tetragonal Sr$_{4}$SiN$_{4}$ in P4/nmm was studied in ML-DFT (r2SCAN) (remark: without LO-TO splitting), where its highest zone-center phonon frequency equals 804 cm-1.
Within ML-DFT (r2SCAN), tetragonal Ce$_{3}$SnO$_{8}$ in I-42m (remark: without LO-TO splitting) is found to have a highest zone-center phonon frequency of 647 cm-1.